Estimates from a network trained on simulations for possibly hypothetical materials:

compound & symmetry & theory & bare plasma frequency ω$_{pl}$ [eV] \\
\hline
Gd$_{3}$Pd$_{4}$Zn$_{4}$ & Immm, No. 71 & ML-r2SCAN & 3.8 \\
Zr$_{6}$CrAl$_{2}$ & P$\bar{6}$2m, No. 189 & ML-r2SCAN & 2.4 \\
Ta$_{3}$Pd$_{12}$Ga & P4/mmm, No. 123 & ML-r2SCAN & 2.4 \\
Ca$_{4}$Y$_{2}$P$_{3}$Rh$_{4}$Pb$_{3}$ & P6$_{3}$/mcm, No. 193 & ML-r2SCAN & 2.6 \\
ordered Hf$_{0.25}$Zr$_{0.75}$Al$_{2}$ & R3m, No. 160 & ML-r2SCAN & 1.8 \\
SrYRe$_{2}$As$_{2}$ & P6$_{3}$/mmc, No. 194 & ML-r2SCAN & 2.9 \\
La$_{4}$CoAu$_{3}$ & P4/mmm, No. 123 & ML-r2SCAN & 4.1 \\
CaYPt$_{4}$Si$_{4}$ & P4mm, No. 99 & ML-r2SCAN & 4.7 \\
CaInZn & P$\bar{6}$2m, No. 189 & ML-r2SCAN & 4.1 \\
MnInPt & Fddd, No. 70 & ML-r2SCAN & 3.9 \\
DyTiAl$_{2}$B$_{8}$ & P6/mmm, No. 191 & ML-r2SCAN & 4.9 \\
Sr$_{5}$Zr$_{7}$InTc$_{7}$ & C2/m, No. 12 & ML-r2SCAN & 2.2 \\
Ag$_{3}$Zn$_{7}$Ga & P3m1, No. 156 & ML-r2SCAN & 6.5 \\
strontium hexaboride & Pm$\bar{3}$m, No. 221 & ML-r2SCAN & 2.2 \\
Mo$_{3}$Os$_{2}$C & P4$_{1}$32, No. 213 & ML-r2SCAN & 2.0 \\
Ta$_{4}$AlC$_{2}$ & Cmcm, No. 63 & ML-r2SCAN & 3.4 \\